Tl3Ga5O12 (Ia-3d), at 300 K
functional: ML-DFT-r2SCAN
phonon thermal conductivity of the isotopically pure crystal: 2.54 W m⁻¹ K⁻¹

AlScSnO6 (Pm), at 300 K
functional: ML-r²SCAN+U
phonon thermal conductivity of the isotopically pure crystal: 11.1 W m⁻¹ K⁻¹

Mg3In8Te3Se6S6 (Cccm), at 300 K
functional: ML-r²SCAN+rVV10
phonon thermal conductivity of the isotopically pure crystal: 2.04 W m⁻¹ K⁻¹

Y2SiO5 (P-1)
functional: ML-DFT-r2SCAN
isotopically pure average lattice thermal conductivity at 300 K (r2SCAN, BTE): 3.8 W m⁻¹ K⁻¹

NaHgReO4 (Cmcm), temperature: 300
functional: ML-DFT-r2SCAN
isotopically pure average lattice thermal conductivity at 300 K (r2SCAN, BTE): 0.81 W m⁻¹ K⁻¹

BaRaCa2Be2Se4S2 (C2), at 300 K
functional: ML-r²SCAN+rVV10
phonon thermal conductivity of the isotopically pure crystal: 1.51 W m⁻¹ K⁻¹

C4H6FeO6 (Pmm2), at 300 K
functional: ML-r²SCAN+U
phonon thermal conductivity of the isotopically pure crystal: 2.02 W m⁻¹ K⁻¹

TmCrO4Cl (C2/m), at 300 K
functional: ML-DFT-r2SCAN
phonon thermal conductivity of the isotopically pure crystal: 2.03 W m⁻¹ K⁻¹

CoSbSe (P213)
functional: ML-r²SCAN+rVV10
isotopically pure average lattice thermal conductivity at 300 K (r2SCAN, BTE): 15.3 W m⁻¹ K⁻¹

BaLaON (Pca21), at 300 K
functional: ML-DFT-r2SCAN
phonon thermal conductivity of the isotopically pure crystal: 5.3 W m⁻¹ K⁻¹

Cs2MgGe4 (Pccn), at 300 K
functional: ML-DFT-r2SCAN
phonon thermal conductivity of the isotopically pure crystal: 0.46 W m⁻¹ K⁻¹

Rb2HfSi2O7 (P21/m)
functional: ML-DFT-r2SCAN
isotopically pure average lattice thermal conductivity at 300 K (r2SCAN, BTE): 2.46 W m⁻¹ K⁻¹

Sr2YTcO6 (P21/c), at 300 K
functional: ML-DFT-r2SCAN
phonon thermal conductivity of the isotopically pure crystal: 3.04 W m⁻¹ K⁻¹

BaAgScTe3 (P-1)
functional: ML-r²SCAN+rVV10
isotopically pure average lattice thermal conductivity at 300 K (r2SCAN, BTE): 1.13 W m⁻¹ K⁻¹

RbTa2O5F (I-4m2), at 300 K
functional: ML-DFT-r2SCAN
phonon thermal conductivity of the isotopically pure crystal: 2.85 W m⁻¹ K⁻¹

Ba4CaMn2TeO12 (R3m), at 300 K
functional: ML-r²SCAN+U
phonon thermal conductivity of the isotopically pure crystal: 1.36 W m⁻¹ K⁻¹

SrCaSn7Te9 (Pm), at 300 K
functional: ML-r²SCAN+rVV10
phonon thermal conductivity of the isotopically pure crystal: 0.77 W m⁻¹ K⁻¹

Ti(SO3)2 (P21/c)
functional: ML-DFT-r2SCAN
isotopically pure average lattice thermal conductivity at 300 K (r2SCAN, BTE): 1.59 W m⁻¹ K⁻¹

Cd6GeS8 (Cc)
functional: ML-DFT-r2SCAN
isotopically pure average lattice thermal conductivity at 300 K (r2SCAN, BTE): 2.41 W m⁻¹ K⁻¹

RhRu3Sb9Te3 (R3)
functional: ML-DFT-r2SCAN
isotopically pure average lattice thermal conductivity at 300 K (r2SCAN, BTE): 10.6 W m⁻¹ K⁻¹

Rb4Li8Sc2Cu3H21 (C2), at 300 K
functional: ML-DFT-r2SCAN
phonon thermal conductivity of the isotopically pure crystal: 1.30 W m⁻¹ K⁻¹

C2H7NO3S (P21/c), at 300 K
functional: ML-DFT-r2SCAN
phonon thermal conductivity of the isotopically pure crystal: 1.80 W m⁻¹ K⁻¹

Ba2ScO4Br (P1), at 300 K
functional: ML-r²SCAN+U
phonon thermal conductivity of the isotopically pure crystal: 1.36 W m⁻¹ K⁻¹

ordered Ba0.5Ca0.5S (P4/n)
functional: ML-DFT-r2SCAN
isotopically pure average lattice thermal conductivity at 300 K (r2SCAN, BTE): 2.73 W m⁻¹ K⁻¹

V2GeO4 (Cm), at 300 K
functional: ML-r²SCAN+U
phonon thermal conductivity of the isotopically pure crystal: 16.6 W m⁻¹ K⁻¹

Li2CoThS4 (Pc), at 300 K
functional: ML-DFT-r2SCAN
phonon thermal conductivity of the isotopically pure crystal: 2.41 W m⁻¹ K⁻¹

Ca3Al2P4 (Pnnm), at 300 K
functional: ML-DFT-r2SCAN
phonon thermal conductivity of the isotopically pure crystal: 4.8 W m⁻¹ K⁻¹

Zn2V2O7 (P21/c), at 300 K
functional: ML-DFT-r2SCAN
phonon thermal conductivity of the isotopically pure crystal: 2.68 W m⁻¹ K⁻¹

PdPb7O16 (P-1)
functional: ML-DFT-r2SCAN
isotopically pure average lattice thermal conductivity at 300 K (r2SCAN, BTE): 4.6 W m⁻¹ K⁻¹

Lu4Zn2HgGe2O13 (C2/c), temperature: 300
functional: ML-DFT-r2SCAN
isotopically pure average lattice thermal conductivity at 300 K (r2SCAN, BTE): 2.37 W m⁻¹ K⁻¹

CdZnSeS (Pmm2)
functional: ML-DFT-r2SCAN
isotopically pure average lattice thermal conductivity at 300 K (r2SCAN, BTE): 8.2 W m⁻¹ K⁻¹

Sr3Ge3Te2Se4O18 (P1), at 300 K
functional: ML-DFT-r2SCAN
phonon thermal conductivity of the isotopically pure crystal: 1.03 W m⁻¹ K⁻¹